Machine-learning estimates, not calculations

Within surrogate r²SCAN+rVV10, CuS<sub>2</sub> (110) (Pa-3) on a Co (110) (Fm-3m) substrate is found to have a work of separation per unit area of 3.07 J/m^2. MoN (10-10) (P6<sub>3</sub>mc) on a ThOSe (001) (P4/nmm) substrate was studied in surrogate r²SCAN+rVV10 (remark: this method failed a lab check: work of separation), where its work of separation per unit area equals 0.77 J/m^2. HgIn (11-20) (R-3m) on a CsHgF<sub>3</sub> (100) (Pm-3m) substrate was studied in surrogate r²SCAN+rVV10 (remark: this method failed a lab check: work of separation), where its work of separation per unit area equals 1.35 J/m^2. CaPdF<sub>6</sub> (01-12) (R-3) on an OsP<sub>2</sub> (001) (Pnnm) substrate was studied in surrogate r²SCAN+rVV10, where its work of separation per unit area equals 3.01 J/m^2. NdSb (100) (Fm-3m) on a Ti<sub>3</sub>SiC<sub>2</sub> (10-12) (P6<sub>3</sub>/mmc) substrate was studied in surrogate r²SCAN+rVV10, where its work of separation per unit area equals 1.56 J/m^2. Within surrogate r²SCAN+rVV10, Rh (100) (Fm-3m) on a MgAg (100) (Pm-3m) substrate is found to have a work of separation per unit area of 3.45 J/m^2. Within surrogate r²SCAN+rVV10, Al (100) (Fm-3m) on a RuAl (110) (Pm-3m) substrate is found to have a work of separation per unit area of 4.18 J/m^2. LuIr<sub>2</sub> (100) (Fd-3m) on a Nb (100) (Im-3m) substrate was studied in surrogate r²SCAN+rVV10, where its work of separation per unit area equals 5.21 J/m^2. Zr<sub>3</sub>GeO<sub>8</sub> (101) (I-42m) on a Lu<sub>2</sub>WO<sub>6</sub> (100) (P2/c) substrate was studied in surrogate r²SCAN+rVV10, where its work of separation per unit area equals 2.09 J/m^2. Within surrogate r²SCAN+rVV10, LaH<sub>2</sub> (111) (Fm-3m) on a SiO<sub>2</sub> (110) (I-42d) substrate (remark: this method failed a lab check: work of separation) is found to have a work of separation per unit area of 2.13 J/m^2. RbHoS<sub>2</sub> (11-20) (R-3m) on an AlGaN<sub>2</sub> (010) (Pmc2<sub>1</sub>) [wurtzite (10-10)] substrate was studied in surrogate r²SCAN+rVV10, where its work of separation per unit area equals 0.95 J/m^2. TiB<sub>2</sub> (0001) (P6/mmm) on a Nb<sub>3</sub>Pt (100) (Pm-3n) substrate was studied in surrogate r²SCAN+rVV10, where its work of separation per unit area equals 5.42 J/m^2. CuAu<sub>3</sub> (100) (Pm-3m) on a Mg (0001) (P6<sub>3</sub>/mmc) substrate was studied in surrogate r²SCAN+rVV10, where its work of separation per unit area equals 2.71 J/m^2. Within surrogate r²SCAN+rVV10, polar orthorhombic hafnia-type HfO<sub>2</sub> (210) with a Sc (0001) overlayer (remark: this method failed a lab check: a work of adhesion's change between two substrates) is found to have an interface separation energy of 2.17 J/m^2. Within surrogate r²SCAN+rVV10, V<sub>3</sub>Si (100) (Pm-3n) on a K<sub>2</sub>MgH<sub>4</sub> (001) (I4/mmm) substrate (remark: this method failed a lab check: work of separation) is found to have a work of separation per unit area of 0.78 J/m^2. CdSe (11-20) (P6<sub>3</sub>mc) on a NaHoS<sub>2</sub> (0001) (R-3m) substrate was studied in surrogate r²SCAN+rVV10, where its work of separation per unit area equals 0.37 J/m^2. WSi<sub>2</sub> (001) (I4/mmm) on a Ca (110) (Fm-3m) substrate was studied in surrogate r²SCAN+rVV10, where its work of separation per unit area equals 2.6 J/m^2. Within surrogate r²SCAN+rVV10, ZrMo<sub>2</sub> (111) (Fd-3m) on a SrMnO<sub>3</sub> (111) (Pm-3m) substrate (remark: this method failed a lab check: work of separation) is found to have a work of separation per unit area of 4.55 J/m^2. P4/mmm MnPt(110) on R-3m RbYS2(0001) was studied in surrogate r²SCAN+rVV10 (remark: this method failed a lab check: work of separation), where its work of separation per unit area equals 0.36 J/m^2. Within surrogate r²SCAN+rVV10, F-43m InSb(100) on Pm-3m BaSnO3(100) is found to have a work of separation per unit area of 1.09 J/m^2. Within surrogate r²SCAN+rVV10, NbGa<sub>3</sub> (001) (I4/mmm) on an AuZn (110) (Pm-3m) substrate is found to have a work of separation per unit area of 2.44 J/m^2. Within surrogate r²SCAN+rVV10, Y<sub>2</sub>Ge<sub>2</sub>O<sub>7</sub> (001) (P4<sub>3</sub>2<sub>1</sub>2) on a CdUO<sub>4</sub> (010) (Cmmm) substrate is found to have a work of separation per unit area of 1.01 J/m^2. Within surrogate r²SCAN+rVV10, TaB (111) (Cmcm) on a Ti<sub>3</sub>Se<sub>4</sub> (11-20) (P6<sub>3</sub>/m) substrate is found to have a work of separation per unit area of 1.68 J/m^2. Within surrogate r²SCAN+rVV10, I4/mmm Y2BiO2(001) on P6/mmm YB2(11-20) is found to have a work of separation per unit area of 2.22 J/m^2.